Estimated by a model fitted to DFT

{"formula": "HfO2", "sg": "Pca21", "case": "Be migration by the vacancy mechanism, polar orthorhombic, on Hf's site, paired with a vacancy of Hf, charge -6", "xc": "ML-r²SCAN", "migration barrier [eV]": 1.82}